# Surrogate-model predictions for possibly hypothetical materials

ML-r²SCAN run on rhombohedral ErTa2Fe9 in R-3m finished: shear modulus = 94 GPa
ML-r²SCAN run on tetragonal Cu3Ir12Zn in P4/mmm finished: shear modulus = 127 GPa